Within ML-r²SCAN+rVV10, a (100)-oriented Al5As3Se3 surface [No. 26] (from the bulk band edges) is found to have an electron affinity (EA) of 4.1 eV. a (211)-oriented CoAsO4 surface [No. 109] (from the bulk band edges) was studied in ML-r2SCAN, where its electron affinity (EA) equals 6.2 eV. Within ML-r2SCAN, a (-111)-oriented La4Cu6NiS10 surface [No. 2] (from the bulk band edges) is found to have an electron affinity (EA) of 4.1 eV. Within ML-HSE06, a (110)-oriented Hg2SnSiP4 surface [No. 82] (from the bulk band edges) is found to have an electron affinity (EA) of 4.4 eV. a (10-10)-oriented KV(PO4)2 surface [No. 147] (from the bulk band edges) was studied in ML-HSE06, where its electron affinity (EA) equals 6.3 eV. Within ML-r2SCAN, the (10-1) facet of CsO3 (cesium ozonide) [No. 14] (from the bulk band edges) is found to have an electron affinity (EA) of 3.1 eV. Within ML-HSE06, the (100) facet of BiO2 (bismuth dioxide) [No. 88] (from the bulk band edges) is found to have an electron affinity (EA) of 4.4 eV. a (11-1)-oriented Ca2Mg2ZrSiO8 surface [No. 12] (from the bulk band edges) was studied in ML-r2SCAN, where its electron affinity (EA) equals 1.1 eV. Within ML-HSE06, a (100)-oriented PbSiS3 surface [No. 62] (from the bulk band edges) is found to have an electron affinity (EA) of 3.5 eV. Within ML-r2SCAN, a (110)-oriented HfPN3 surface [No. 15] (from the bulk band edges) is found to have an electron affinity (EA) of 3.3 eV. Within ML-r2SCAN, a (100)-oriented Al2SiO5 surface [No. 62] (from the bulk band edges) is found to have an electron affinity (EA) of 3.2 eV. Within ML-HSE06, the (010) facet of FeUO4 (iron uranate) [No. 29] (from the bulk band edges) is found to have an electron affinity (EA) of 4.1 eV. The (001) surface of GaTi6VO16 [P21/c] (from the bulk band edges) was studied in ML-r²SCAN+rVV10, where its electron affinity (EA) equals 5.4 eV. Within ML-r²SCAN+rVV10, a (331)-oriented Mg3BeSe4 surface [No. 215] (from the bulk band edges) is found to have an electron affinity (EA) of 3.2 eV. The (110) surface of Ag3PtF7 [Cm] (from the bulk band edges) was studied in ML-HSE06, where its electron affinity (EA) equals 4.9 eV. a (10-11)-oriented Tm3CrO6 surface [No. 148] (from the bulk band edges) was studied in ML-r2SCAN (remark: 4f levels left out), where its electron affinity (EA) equals 1.7 eV. a (11-1)-oriented O12H12MgI2N6 surface [No. 2] (from the bulk band edges) was studied in ML-r²SCAN+rVV10, where its electron affinity (EA) equals 3.4 eV. Within ML-HSE06, a (11-23)-oriented K2Al3GeOF15 surface [No. 146] (from the bulk band edges) is found to have an electron affinity (EA) of 4.5 eV. The (001) facet of SrV2O6 (strontium metavanadate) [No. 62] (from the bulk band edges) was studied in ML-r2SCAN, where its electron affinity (EA) equals 4.2 eV. Within ML-r2SCAN, a (100)-oriented Ca6Mg4W3I2O24 surface [No. 42] (from the bulk band edges) is found to have an electron affinity (EA) of 2.8 eV. a (100)-oriented SiAuF6 surface [No. 225] (from the bulk band edges) was studied in ML-r²SCAN+U, where its electron affinity (EA) equals 7.2 eV. The (110) surface of Ca2BiInS5 [Cmc21] (from the bulk band edges) was studied in ML-HSE06, where its electron affinity (EA) equals 3.5 eV. Within ML-r²SCAN+rVV10, the (111) facet of ThO(CO3) (thorium oxycarbonate) [No. 51] (from the bulk band edges) is found to have an electron affinity (EA) of 2.1 eV. The (11-20) surface of PdIrF6 [R-3] (from the bulk band edges) was studied in ML-r2SCAN, where its electron affinity (EA) equals 7.2 eV. a (130)-oriented ZnGeS3 surface [No. 63] (from the bulk band edges) was studied in ML-r2SCAN, where its electron affinity (EA) equals 5.0 eV. Within ML-r2SCAN, a (111)-oriented spinel MnSc2S4 surface (from the bulk band edges) is found to have an electron affinity (EA) of 3.5 eV. Within ML-HSE06, a (10-17)-oriented Nd2OSeF2 surface [No. 166] (from the bulk band edges) (remark: 4f levels left out) is found to have an electron affinity (EA) of 2.2 eV. a (100)-oriented AgAsF5 surface [No. 15] (from the bulk band edges) was studied in ML-r²SCAN+U, where its electron affinity (EA) equals 6.2 eV. a (01-1)-oriented CaZn4NiSb2O12 surface [No. 2] (from the bulk band edges) was studied in ML-r²SCAN+U, where its electron affinity (EA) equals 5.7 eV. a (-112)-oriented TiPb4O10 surface [No. 2] (from the bulk band edges) was studied in ML-r2SCAN, where its electron affinity (EA) equals 6.6 eV. a (11-20)-oriented Ba2PrSbO6 surface [No. 148] (from the bulk band edges) was studied in ML-HSE06 (remark: 4f levels left out), where its electron affinity (EA) equals 0.9 eV. a (010)-oriented Cu2SiSe3 surface [No. 9] (from the bulk band edges) was studied in ML-r²SCAN+rVV10, where its electron affinity (EA) equals 4.4 eV.